Within ML-r2SCAN, one phosphorus and one titanium atom with their lattice sites swapped in tetragonal Ti5Ni4P4 (space group No. 87) (charge: 0) is found to have an E_f (close antisite pair) of 4.04 eV.